Machine-learning estimates, not calculations

compound; functional; interfacial work of separation [J/m^2]
orthorhombic Y₃GaO₆ (110) with a rhombohedral Sb₂TeSe₂ (0001) overlayer; ML-predicted r²SCAN+rVV10; 0.42